Output of a DFT surrogate for real and hypothetical materials (not calculations).

crystal	method	remark	n-SBH [eV]
monolayer SnS contacted by NbS2	ML-r2SCAN+rVV10 with HSE06 band edges	this method failed a lab check	1.88